crystal; space group; case; functional; E_f (unrelaxed) [eV]
La3Pd4Fe4; Immm; neutral vacancy on the iron sublattice (VFe), Fe-rich; ML-r2SCAN; 0.8